Surrogate-model predictions for known or invented materials (not calculations):

We ran an ML model of the study of a defect (r2SCAN, against HSE06's band edges) on O on Lu's site in LuVO4 (P2/c) (remark: further charges may be stable) and found that its defect formation energy for a midgap Fermi level, minimized over the allowed atomic chemical potentials is 5.18 eV.
When aluminum antimonate (Pnc2, #30) is calculated with ML-r2SCAN, quasi-harmonic to first order, the r²SCAN orientation-averaged coefficient of linear thermal expansion at 300 K is 4.9 ppm/K.
When Li2CaZrF8 (I-4) is calculated with ML-r2SCAN meta-GGA, the clamped-ion permittivity ε_∞ computed with the r2SCAN functional is 2.27.
We ran ML-r2SCAN meta-GGA on a neutral missing magnesium atom (VMg) in Ag4 Al1 Mg12 Pd1 (Immm, #71) (Mg-rich) and found that its defect formation enthalpy ΔH_f is 0.83 eV.